# ML estimates for materials that may not exist (not calculations)

With ML-DD-RSH-CAM, we obtain for a bromine dopant on a selenium site in Zr2SeS3 in C2/m (remark: further charges may be stable) a charge-state transition level (+/0) referenced to the VBM of 1.46 eV.
Calculations on Ag2BeSiS4 in I-42m with ML-DFT (r2SCAN) (remark: without LO-TO splitting) yield a highest-frequency Γ mode without LO–TO splitting of 576 cm⁻¹.
With ML-hybrid DFT (HSE06), we obtain for a neutral sulfur vacancy defect in NaCd2TlS4 in I-42m (S-rich limit) a formation energy of 1.67 eV.
Calculations on Na2Hg(CO3)2 in R-3 with ML-DFT (r2SCAN) yield a G-modulus of 20.1 GPa.
With ML-hybrid DFT (HSE06), we obtain for an aluminum dopant on a zinc site in ZnSiAsP in Cc (remark: further charges may be stable) a charge-state transition level (+/0) referenced to the VBM of 1.79 eV.
With ML-r2SCAN+rVV10, we obtain for a film of C49 ZrSi2 (001) on trigonal AlPO4 (0001) (remark: this method failed a lab check) a work of separation W_sep of 1.44 J/m^2.
Calculations on one scandium and one tellurium atom with their lattice sites swapped in Sc2Te in Cmcm (charge: 0) with ML-r2SCAN+rVV10 yield a ΔE for site exchange of a nearby atom pair of 2.75 eV.
With ML-hybrid DFT (HSE06), we obtain for the (101) surface plane of As2GeS4 in Pnma (from the bulk band edges) an ionization potential (IP) of 5.96 eV.